Estimates for ideal, clean interfaces

Within ML-r2SCAN+rVV10, the HfC (110) (rock salt structure)–Pt (001) interface (remark: this method has passed no lab check, and failed one on pairs that react) is found to have a work of separation of 5.17 J/m².
Within ML-r2SCAN+rVV10, Ag(001) on W-ended W2B(001) (CuAl2 structure) (remark: this method has passed no lab check, and failed one on pairs that react) is found to have a work of separation of 3.3 J/m².